Crystal; Space group; Functional; Highest zone-centre LO frequency [1/cm]
CdBiSbTe; R3m; ML-r2SCAN+rVV10; 164
ordered Ba0.75Ca0.25Cd2SnTe4; P2/m; ML-r2SCAN+rVV10; 186
HfFeO4 (hafnium iron oxide); Cm; ML-r2SCAN+U; 816
Cs2SiCl6; P321; ML-r²SCAN; 452